Estimates for ideal, clean interfaces

Pnma LaCrO3(001) on Pnma SrTa2O6(100) by surrogate r2SCAN+rVV10 -> ideal work of separation (W_sep) 2.7 J m⁻²
cubic MgSc2S4 (110)/orthorhombic GaO2H (100) interface by surrogate r2SCAN+rVV10 -> ideal work of separation (W_sep) 0.7 J m⁻²
cubic Pd (100)/monoclinic HfSe3 (101) interface by surrogate r2SCAN+rVV10 (remark: this method failed a lab check: work of separation) -> ideal work of separation (W_sep) 2 J m⁻²
P-3m1 Ti2O(0001) on Pnma HfSi(001) by surrogate r2SCAN+rVV10 -> ideal work of separation (W_sep) 3.9 J m⁻²
cubic PbS (110)/tetragonal SrS2 (001) interface by surrogate r2SCAN+rVV10 -> ideal work of separation (W_sep) 0.7 J m⁻²
Cr(110) on RuB2(210) (ruthenium diboride structure) by surrogate r2SCAN+rVV10 (remark: this method has passed no lab check, and failed one on pairs that react) -> separation work 3.9 J m⁻²
cubic YIr2 (111)/tetragonal NbGa3 (001) interface by surrogate r2SCAN+rVV10 -> ideal work of separation (W_sep) 3.4 J m⁻²
cubic C (111)/rhombohedral TlBiTe2 (0001) interface by surrogate r2SCAN+rVV10 -> ideal work of separation (W_sep) 0.9 J m⁻²
hexagonal Ti2InN (0001)/hexagonal Pt2B (0001) interface by surrogate r2SCAN+rVV10 -> ideal work of separation (W_sep) 6.3 J m⁻²
cubic Ag (100)/monoclinic Pt3Si (11-1) interface by surrogate r2SCAN+rVV10 -> ideal work of separation (W_sep) 2.7 J m⁻²
tetragonal MnPd (110)/cubic Cr3Si (110) interface by surrogate r2SCAN+rVV10 -> ideal work of separation (W_sep) 4.2 J m⁻²
tetragonal FePt (100)/cubic Cu (111) interface by surrogate r2SCAN+rVV10 -> ideal work of separation (W_sep) 3.4 J m⁻²
orthorhombic Ni2Si (001)/tetragonal Zr5Te4 (110) interface by surrogate r2SCAN+rVV10 -> ideal work of separation (W_sep) 1.9 J m⁻²
cubic RhSi (110)/cubic ErMg (110) interface by surrogate r2SCAN+rVV10 -> ideal work of separation (W_sep) 3.2 J m⁻²
P-43m Cu3VSe4(110) on Cmce BaB2Se6(001) by surrogate r2SCAN+rVV10 -> ideal work of separation (W_sep) 0.5 J m⁻²
tetragonal Hf5Te4 (110)/hexagonal Ru7B3 (10-10) interface by surrogate r2SCAN+rVV10 -> ideal work of separation (W_sep) 2.6 J m⁻²